According to ML-r²SCAN+rVV10, single-layer ZrNCl supported on ZrC(100) has a unrelaxed work of separation of 0.52 J/m².

According to ML-r²SCAN+rVV10, single-layer WS2 supported on ZrSiTe has a unrelaxed work of separation of 0.28 J/m².

According to ML-r²SCAN+rVV10, single-layer SnSe2 supported on Au(100) has a unrelaxed work of separation of 0.96 J/m².

According to ML-r²SCAN+rVV10, single-layer MoTe2 supported on 1T-TaSe2 has a unrelaxed work of separation of 0.33 J/m².

According to ML-r²SCAN+rVV10, single-layer ZrS3 supported on Co(10-10) has a unrelaxed work of separation of 3.31 J/m².

According to ML-r²SCAN+rVV10, single-layer MoSe2 supported on NbS2 has a unrelaxed work of separation of 0.36 J/m².

According to ML-r²SCAN+rVV10, single-layer MoSi2N4 supported on NbC(100) has a unrelaxed work of separation of 0.46 J/m².

At the ML-r²SCAN+rVV10 level, monolayer InSe on Cd(10-10) shows a unrelaxed work of separation of 0.34 J/m².

At the ML-r²SCAN+rVV10 level, single-layer MoS2 supported on VS2 shows a unrelaxed work of separation of 0.33 J/m².

According to ML-r²SCAN+rVV10, single-layer BiOCl supported on Tl(0001) has a unrelaxed work of separation of 0.33 J/m².

According to ML-r²SCAN+rVV10, single-layer TiS3 supported on PdTe2 has a unrelaxed work of separation of 0.32 J/m².

At the ML-r²SCAN+rVV10 level, monolayer SnO on Co(10-10) shows a unrelaxed work of separation of 1.62 J/m².